Surrogate-model predictions

When Pnma Nb2C(201) on I4/mmm In(101) is calculated with ML-r2SCAN+rVV10, the work of separation is 2.75 J/m^2.
We ran ML-r2SCAN+rVV10 on Im-3m Nb(110) on P63/mmc Ti(0001) and found that its work of separation is 4.41 J/m^2.
When cubic LiZnP(110) on top of trigonal Cs2PtC2(10-10) is calculated with ML-r2SCAN+rVV10, the work of separation is 0.32 J/m^2.
When Fm-3m TiN(100) on I41md NbAs(101) is calculated with ML-r2SCAN+rVV10, the work of separation is 1.59 J/m^2.
When W(110) on InTaO4(−111) (wolframite structure) is calculated with ML-r2SCAN+rVV10 (remark: this method failed a lab check: a work of adhesion's change between two substrates), the work of separation is 2.08 J/m^2.
When cubic MgIn2S4(100) on top of tetragonal Sr2ZnN2(001) is calculated with ML-r2SCAN+rVV10, the work of separation is 0.75 J/m^2.
When cubic MgAu(100) on top of hexagonal Zr5Al3C(10-10) is calculated with ML-r2SCAN+rVV10, the work of separation is 2.95 J/m^2.
We ran ML-r2SCAN+rVV10 on P-31m PbSb2O6(10-12) on F-43m BeSe(100) and found that its work of separation is 2.16 J/m^2.
We ran ML-r2SCAN+rVV10 on hexagonal Li3N(10-10) on top of tetragonal SrMoO4(112) and found that its work of separation is 0.72 J/m^2.
When P63/mmc Zr3Al3C5(0001) on Im-3m Nb(110) is calculated with ML-r2SCAN+rVV10, the work of separation is 3.14 J/m^2.
We ran ML-r2SCAN+rVV10 on P213 CoSi(110) on Cmcm FeAl6(100) and found that its work of separation is 2.95 J/m^2.
When tetragonal NbIr(110) on top of TiSi2(111) (Fddd) is calculated with ML-r2SCAN+rVV10, the work of separation is 4.15 J/m^2.
When hexagonal Nb2GaC(0001) on top of cubic PbTe(111) is calculated with ML-r2SCAN+rVV10 (remark: this method failed a lab check: work of separation), the work of separation is 2.6 J/m^2.
We ran ML-r2SCAN+rVV10 on cubic ThTe(111) on top of cubic YbIn(111) and found that its work of separation is 2.75 J/m^2.
When hexagonal Zr2InN(0001) on top of cubic Co2FeAl(111) is calculated with ML-r2SCAN+rVV10, the work of separation is 4.53 J/m^2.
When Cu(111) on HfN(110) is calculated with ML-r2SCAN+rVV10 (remark: this method has passed no lab check, and failed one on pairs that react), the work of separation is 3.13 J/m^2.
When hexagonal NbSe2(0001) on top of tetragonal CaGeN2(110) is calculated with ML-r2SCAN+rVV10 (remark: this method failed a lab check: work of separation), the work of separation is 0.52 J/m^2.
We ran ML-r2SCAN+rVV10 on tetragonal ZnCN2(110) on top of tetragonal CaWO4(101) and found that its work of separation is 0.99 J/m^2.
When trigonal PtSe2(0001) on top of tetragonal Nb21S8(100) is calculated with ML-r2SCAN+rVV10, the work of separation is 1.74 J/m^2.
When cubic LaPt2(110) on top of orthorhombic MoO3(100) is calculated with ML-r2SCAN+rVV10 (remark: this method failed a lab check: work of separation), the work of separation is 2.8 J/m^2.
We ran ML-r2SCAN+rVV10 on tetragonal In(101) on top of trigonal MgAl2C2(10-11) (remark: this method failed a lab check: work of separation) and found that its work of separation is 0.83 J/m^2.
We ran ML-r2SCAN+rVV10 on hexagonal Hf(0001) on top of cubic BaSnO3(110) (remark: this method failed a lab check: work of separation) and found that its work of separation is 4.02 J/m^2.
We ran ML-r2SCAN+rVV10 on trigonal MgBr2(0001) on top of tetragonal LuPO4(100) and found that its work of separation is 0.23 J/m^2.
When cubic HoTl(110) on top of orthorhombic Ca3SiO(001) is calculated with ML-r2SCAN+rVV10 (remark: this method failed a lab check: work of separation), the work of separation is 1.3 J/m^2.